These calculated values have been blurred a little, so none is exact

Within approximate HSE06, a nearest-neighbor pair of a Mg atom occupying a Si site and Al substituting for Si in α-quartz SiO2 (remark: the host may rearrange around Al_Si–Mg_Si(0); the host may rearrange around Mg_Si(0)) is found to have a neutral-state association energy of 2.14 eV.
A vacancy on the carbon site next to a V_C vacancy in 4H-SiC (P63mc) was studied in approximate HSE06, where its fixed-charge binding energy (q = 0) equals 1.28 eV.
Cu_i, q = +1 in In2O3 (Ia-3) (bixbyite) was studied in approximate HSE06, where its migration barrier (in all three dimensions) equals 0.01 eV.
The nearest-neighbour configuration of the C vacancy and the H interstitial in diamond (C) was studied in approximate HSE06, where its binding energy with pair and constituents neutral equals 6.51 eV.
A vacant N site beside a Ge_Al substitution in w-AlN was studied in approximate HSE06 (remark: Ge_Al–v_N(+4) may not be converged; at or just beyond a band edge in HSE06), where its transition level above valence band (+4/+3) equals 0.43 eV.
Within approximate r2SCAN, Ta_Ti bound to a nearest-neighbour Ti vacancy in TiN (rock-salt) is found to have a kinetic barrier to long-range diffusion (in all three dimensions) of 5.41 eV.
F on O moving with a neighbouring V_O with charge +3 in BeO (P63mc) (wurtzite) was studied in approximate HSE06 (remark: The guest and the vacancy have formal charges of one sign, so they may repel, and be kept together only by the definition), where its hopping barrier for long-range diffusion (within the (0 0 1) plane) equals 2.31 eV.
Within approximate HSE06, the Mo_W-N_Se pair in bulk 2H-WSe2 is found to have a binding energy (positive if they attract) (between neutral defects) of 0.1 eV.
Within approximate HSE06, substitutional F on the O sublattice paired with Li replacing a Zn atom in wurtzite ZnO (remark: Li_Zn probably holds its hole too weakly here) is found to have a complex binding energy, F_O(+1) + Li_Zn(-1) → F_O–Li_Zn(0) of 0.93 eV.
Mg substituting for Hf next to a vacancy on the O site in polar orthorhombic HfO2 was studied in approximate HSE06 (remark: the host may rearrange around Mg_Hf–v_O(+2); the host may rearrange around Mg_Hf(0)), where its association energy for Mg_Hf(0) + v_O(+2) → Mg_Hf–v_O(+2) equals 1.59 eV.
Within approximate HSE06, N on the P site paired with a P vacancy with charge -1 in InP (zinc-blende) is found to have a kinetic barrier to long-range diffusion (in all three dimensions) of 1.72 eV.
The nearest-neighbour pair of the V_O defect and a single Ca atom replacing La in rhombohedral LaAlO3 was studied in approximate HSE06, where its ε(+2/+1) above the valence band maximum equals -0.24 eV.
A nearest-neighbor pair of magnesium in place of one zirconium atom and substitutional lanthanum on the zirconium sublattice in monoclinic ZrO2 (P21/c) was studied in approximate HSE06 (remark: the host may rearrange around La_Zr–Mg_Zr(+1); a lower state of La_Zr–Mg_Zr(+1) may be missing; the host may rearrange around Mg_Zr(+1)), where its binding energy (positive if they attract) (La_Zr(0) + Mg_Zr(+1) → La_Zr–Mg_Zr(+1)) equals 1.04 eV.
Within approximate HSE06, a vacancy of Ga next to a vacancy of P in zinc-blende GaP (remark: the host may rearrange around v_Ga–v_P(-4)) is found to have a ε(-3/-4) referenced to the valence band edge of 2.19 eV.
Within approximate r2SCAN, the interstitial Na atom in charge state +1 in BN (P63/mmc) (hexagonal) is found to have a migration barrier (within the (0 0 1) plane) of 0.4 eV.
Within approximate HSE06, the -1 state of interstitial Sb in orthorhombic Si2N2O is found to have an activation energy for migration (along [0 0 1]) of 0.53 eV.
Within approximate HSE06, As on Ga's site next to In on Ga's site in zinc-blende GaAs is found to have a binding energy (positive if they attract) (Fermi level at the conduction band's bottom) of 0.25 eV.
Within approximate r2SCAN meta-GGA, vanadium migration by the interstitial mechanism in Al2O3 (C2/m) (θ-phase, charge +3, unpaired electrons: 2) is found to have a barrier to migration in the [0 1 0] direction of 0.7 eV.
Within approximate HSE06, a phosphorus atom occupying a silicon site in zircon, ZrSiO4 (remark: some electrons of P_Si(-3) may be the host's own) is found to have a -1/-3 thermodynamic level (from VBM) of 5.91 eV.
Within approximate r2SCAN, interstitially diffusing Al with charge +1 in fluorite CaF2 is found to have a diffusion barrier (in all three dimensions) of 1.06 eV.
The Si-on-Sc substitution with the Sc monovacancy as its nearest neighbour in C-type Sc2O3 was studied in approximate HSE06 (remark: the host may rearrange around Si_Sc–v_Sc(+1)), where its +1/-2 level below the conduction band minimum equals 3.31 eV.
Within approximate HSE06, the Cl_Te-H_i pair in zinc-blende ZnTe is found to have a +2/0 level relative to the VBM of 0.34 eV.
A nearest-neighbor pair of La substituting for Zr and F substituting for O in HfZrO4 (Pc) (an ordered alloy) was studied in approximate HSE06 (remark: F_O–La_Zr(-2) has rearranged away from the named sites; the host may rearrange around F_O–La_Zr(-2)), where its thermodynamic 0/-2 level above the valence band equals 5.28 eV.
Within approximate r2SCAN, N_int in the -1 charge state in SnO (P4/nmm) (tetragonal) (remark: In r2SCAN a form with the displaced host atom further from the guest, or the host further rearranged, lies up to 0.5 eV below the lowest compact form) is found to have an activation energy for migration (within the (0 0 1) plane) of 1.52 eV.